Compound, Symmetry, Functional, Lowest bulk plasmon energy [eV]
Hf3Ru4Al, Pmmm, ML-r2SCAN, 16.4
Cu2MgO6Sb, Fm-3m, ML-r2SCAN, 2.4
Bi4Mg2Os3Pt, C2/m, ML-r2SCAN, 15.7
Sc12As3Se7, C2/m, ML-r²SCAN+rVV10, 18.0
Ca3YIn12, P4/mmm, ML-r2SCAN, 11.7
ordered Co2Si0.5Sn0.5, C2/m, ML-r2SCAN, 18.7
Au3Mg4PdSr2, P-4m2, ML-r2SCAN, 8.4
Ga2InLa, P4/mmm, ML-r2SCAN, 12.7
CaCuGaPd, P2/m, ML-r2SCAN, 11.6
Bi2PSbSc4, P-3m1, ML-r2SCAN, 15.9
GeRh2Sn2, C2/c, ML-r2SCAN, 16.6
CuNi2Sn4TmZn2, I4/mmm, ML-r2SCAN, 14.2
PtRhSc4, P4/mmm, ML-r2SCAN, 12.1
Fe4Hf3Mn, P63/mmc, ML-r2SCAN, 17.4
In5Ru6W, P1, ML-r2SCAN, 15.5